Rough figures, taken from calculations and perturbed at random.

With approximate r2SCAN, the energy relative to the main interface site (in place of N, in the first atomic layer of In0.25Ga0.75N) for As in place of N at the interface of In0.25Ga0.75N on GaN(0001) (2.85×10¹⁴ per cm²) is -0.02 eV.
With approximate r2SCAN, the energy relative to the main interface site (in place of As, in the first atomic layer of In0.25Ga0.75As) for Te in place of As at the interface of In0.25Ga0.75As on GaAs(001) (1.56×10¹⁴ per cm²) is about 0.03 eV.
Density functional theory with approximate r2SCAN puts the energy relative to the main interface site (in place of Ge, in the second atomic layer of Ge) for GaAs on Ge(001) with Sb incorporated on Ge sites at the interface (1.55·10¹⁴ at./cm²) at 0.01 eV.
Our approximate HSE06 estimate of the energy relative to the main interface site (in place of Si, in the interior of Si0.75Ge0.25) for In in place of Ge or Si at the interface of Si0.75Ge0.25 on Si(001) (1.69×10¹⁴ per cm²) (remark: the alloy is an ordered stand-in) is about 0.0 eV.
